Rough figures, taken from calculations and perturbed at random

formula & symmetry & system & functional & remark & result \\
\hline
monoclinic zirconium(IV) oxide & - & complex formed by Ge replacing Zr and an O vacancy defect (Ge_Zr–Vac_O) & approximate HSE06 & - & transition level above valence band (+2/0) 2.48 eV \\
4H-carborundum & - & complex formed by B replacing Si and Ga replacing Si (B_Si–Ga_Si) & approximate HSE06 & - & binding energy (positive if they attract) (B_Si(-1) + Ga_Si(-1) → B_Si–Ga_Si(-2)) 0.23 eV \\
theta-aluminum(III) oxide & - & complex formed by Ga replacing Al and Hf replacing Al (Ga_Al–Hf_Al) & approximate HSE06 & - & binding energy (positive if they attract) (Fermi level at mid-gap) 0.33 eV \\
antiferrodistortive strontium titanium trioxide & - & complex formed by F replacing O and Mg replacing Ti (F_O–Mg_Ti) & approximate HSE06 & sensitive to the host's soft mode; the perfect host can distort, which the reference lacks; the host may rearrange around F_O–Mg_Ti(+1); the host may rearrange around Mg_Ti(0) & binding energy (positive if they attract) (F_O(+1) + Mg_Ti(0) → F_O–Mg_Ti(+1)) 0.13 eV \\
m-hafnium(IV) oxide & - & complex formed by Sn replacing Hf and H in an interstitial position (Sn_Hf–H_i) & approximate HSE06 & - & binding energy (positive if they attract) (Sn_Hf(0) + H_i(-1) → Sn_Hf–H_i(-1)) 0.08 eV \\
wurtzite aluminium nitride & P63mc & complex formed by Si replacing Al and a N vacancy defect (Si_Al–Vac_N) & approximate HSE06 & - & binding energy (positive if they attract) (Si_Al(+1) + v_N(-1) → Si_Al–v_N(0)) 1.35 eV \\
cubic diamond (carbon) & - & complex formed by substitutional Be and substitutional Be (Be_C–Be_C) & approximate HSE06 & - & transition level below conduction band (+1/0) 5.62 eV \\
wurtzite zinc monoxide & - & F diffusing interstitially, -1 charge state & approximate HSE06 & - & migration barrier (within the (0 0 1) plane) 0.43 eV \\
β-gallium sesquioxide & - & complex formed by S replacing O and Si replacing Ga (S_O–Si_Ga) & approximate HSE06 & - & binding energy (positive if they attract) (between neutral defects) -0.42 eV \\
α-gallium mononitride & - & complex formed by Be replacing Ga and Zn replacing Ga (Be_Ga–Zn_Ga) & approximate HSE06 & - & binding energy (positive if they attract) (between neutral defects) 0.24 eV \\
zinc blende indium monophosphide & - & complex formed by Cd replacing In and O replacing P (Cd_In–O_P) & approximate HSE06 & - & binding energy (positive if they attract) (between neutral defects) 2.26 eV \\
diamond-cubic elemental silicon & - & Ru diffusing interstitially, neutral, unpaired electrons: 2 & approximate HSE06 & By the program's test, r2SCAN's top is a crossing of two electronic states, and not a smooth saddle & migration barrier (in all three dimensions) 1.21 eV \\